Crystal  Symmetry  Case  Method  Remark  Result
carbon dioxide  Fd-3m  (100) slab, from the bulk band edges  ML-DFT (r2SCAN)  -  ionization potential 9.34 eV
a-Ga10As67Te13S10  -  -  ML-hybrid DFT (HSE06)  a learned potential made the glass  predicted gap without tail states 1.61 eV
two-layer TaPd2Te2 slab  -  -  ML-r2SCAN+rVV10  this method failed a lab check  work of separation 0.374 J/m²
Ir  Fm-3m  dilute Sc solute  ML-DFT (r2SCAN)  -  heat of solution from its element -2.41 eV